# Approximate values from a learned model for possibly hypothetical materials (not simulated directly)

Crystal & Space group & Case & Theory & Remark & Result \\
\hline
Pt(111) on ZnTiO$_{3}$(10$\bar{1}$4) & - & - & ML-r2SCAN+rVV10 with HSE06 band edges & - & n-type Schottky barrier 2.04 eV \\
Nb$_{5}$OSn$_{3}$ (112) & P$\bar{4}$n2, No. 118 & - & an ML model of the study of adsorption in HSE06 (starting from r2SCAN's structures) & - & ΔE_H* (HSE06) -1.14 eV \\
fcc Au(111)/orthorhombic BaBr$_{2}$(001) contact & - & - & ML-r2SCAN+rVV10 with HSE06 band edges & this method failed a lab check & n-type Schottky barrier 2.90 eV \\
Al$_{2}$BCo$_{4}$Ga$_{3}$W (0001) & P6$_{3}$/mmc, No. 194 & - & an ML model of the study of adsorption in HSE06+D4 (starting from r2SCAN's structures) & - & E$_{ads}$(S) from HSE06+D4 -2.07 eV \\
As$_{2}$K$_{4}$Ni & P2$_{1}$/c, No. 14 & - & ML-r2SCAN+rVV10 & without LO-TO splitting & maximum zone-center phonon frequency (no LO-TO splitting) 294 cm⁻¹ \\
N$_{3}$SnSr$_{2}$Y (110) & I$\bar{4}$2m, No. 121 & from the bulk band edges & ML-DFT-HSE06 & - & VBM depth below vacuum 3.35 eV \\
Ga$_{3}$N$_{3}$OZn & Pmn2$_{1}$, No. 31 & - & ML-DFT-HSE06 & - & predicted energy gap 2.66 eV \\
a-Ti$_{6}$Se$_{51}$Te$_{43}$ & - & - & ML-r2SCAN+rVV10 & a learned potential made the glass & energy of formation ΔE$_{f}$ -0.02 eV/atom \\